Estimates, from a fitted model

# ML-estimated lattice constant [Å]; ML-estimated incompressibility [GPa]; ML-estimated highest phonon frequency [cm^-1]; ML-estimated total thermal conductivity [W m⁻¹ K⁻¹]; ML-estimated atomic volume [Å³]
hexagonal PrAuGe (space group #186): 4.433, 90, 193, 3.57, 22.4
cubic Co₂CuSn (space group #225): 5.830, 163, 248, 68, 13.13